Estimates, from a fitted model

For each compound: ML-estimated heat conductivity [W/m·K]; ML-estimated Debye temperature [kelvin]; ML-estimated volume per atom V₀ [Å³]; ML-estimated highest zone-centre phonon frequency [cm⁻¹]; ML-estimated melting point [K]
ZnTl2GeTe4 = 0.53 138 30.2 220 916
La3Ga5O12 = 4.62 452 13.28 770 1933
Nb3O4 = 5.7 545 11.81 680 2106
LaZn3B = 22.2 324 17.41 500 1288
Cmc2_1 K2O3 = 1.62 282 17.79 940 706
R3m Tl3AsTe3 = 0.374 97.2 32.5 190 575
Sn0.9Ge0.1Au = 33.4 154 21.9 160 660
KBiTe2 = 0.78 166 36.3 130 1030
K5O5Sb = 1.70 284 19.19 630 1146
R-3 CaMg(GeO3)2 = 6.2 558 11.55 810 1750
Yb3Fe5O12 = 5.2 477 11.75 700 1924
Ba0.99Sr0.01H2O2 = 2.85 269 12.95 3700 954
Zr2Al2O7 = 3.52 719 10.59 880 2247
CaPbCoC2O8 = 2.37 378 11.68 1400 1268
Ag0.7Cu2.3AsS4 = 1.08 288 19.27 380 937
I4/mmm PrCo2As2 = 11.8 314 16.75 270 1637
Ca0.04Sr0.96O = 5.9 428 16.95 310 2583
Ca0.8Sr0.2F2 = 4.26 468 13.98 370 1532
Cd8SiSn3Ge2 = 12.1 184 23.4 240 585
PtSe = 11.3 192 20.7 270 1503
Y2HgS4 = 1.89 229 24.7 340 1672
Cs3RbCl4 = 0.70 170 35.2 120 889
Sm3Ga5S12 = 1.52 305 21.9 400 1363
KBeTeF7 = 0.87 228 15.24 790 611